Rough figures, taken from calculations and perturbed at random.

The approximate r2SCAN meta-GGA functional places the free energy change per solute atom on segregation from the bulk to grain boundaries for a solid solution of boron in molybdenum at a temperature of 600 K at about -3.3 eV.
Our approximate r2SCAN meta-GGA estimate of the free energy change per solute atom on segregation from the bulk to grain boundaries for technetium in hexagonal close-packed cobalt at 400 K is about -0.42 eV.
Approximate r2SCAN meta-GGA free energy change per solute atom on segregation from the bulk to grain boundaries for a solid solution of tellurium in gold at a temperature of 700 K: -0.6 eV.
In the approximate r2SCAN meta-GGA description of Ru in Mo at 650 K, the free energy change per solute atom on segregation from the bulk to grain boundaries is about -1.02 eV.
The free energy change per solute atom on segregation from the bulk to grain boundaries that approximate r2SCAN meta-GGA assigns to a solid solution of zirconium in ruthenium at a temperature of 850 K is about -0.70 eV.
The table lists the approximate r2SCAN meta-GGA free energy change per solute atom on segregation from the bulk to grain boundaries for Ge in Ag at 700 K as -0.28 eV.
For reference, the approximate r2SCAN meta-GGA free energy change per solute atom on segregation from the bulk to grain boundaries for a solid solution of nitrogen in platinum at a temperature of 800 K is -0.27 eV.
Going by approximate r2SCAN meta-GGA, the free energy change per solute atom on segregation from the bulk to grain boundaries for a solid solution of phosphorus in platinum at a temperature of 800 K should be about -1.17 eV.
The entry for a solid solution of carbon in nickel at a temperature of 650 K records the approximate r2SCAN meta-GGA free energy change per solute atom on segregation from the bulk to grain boundaries as -0.55 eV.
Within the approximate r2SCAN meta-GGA approximation, the free energy change per solute atom on segregation from the bulk to grain boundaries for a solid solution of gold in molybdenum at a temperature of 750 K takes the value -1.22 eV.
Q: What is the approximate r2SCAN meta-GGA free energy change per solute atom on segregation from the bulk to grain boundaries for a solid solution of nitrogen in molybdenum at a temperature of 750 K? A: about -1.7 eV.
Entry for a solid solution of carbon in aluminum at a temperature of 850 K: approximate r2SCAN meta-GGA free energy change per solute atom on segregation from the bulk to grain boundaries = -0.50 eV.
The approximate r2SCAN meta-GGA free energy change per solute atom on segregation from the bulk to grain boundaries for a solid solution of germanium in tungsten at a temperature of 400 K is -1.4 eV.
Within the approximate r2SCAN meta-GGA approximation, the free energy change per solute atom on segregation from the bulk to grain boundaries for a solid solution of silicon in cobalt at a temperature of 700 K takes the value -0.08 eV.
For a solid solution of scandium in gold at a temperature of 750 K, the approximate r2SCAN meta-GGA free energy change per solute atom on segregation from the bulk to grain boundaries is -0.12 eV.
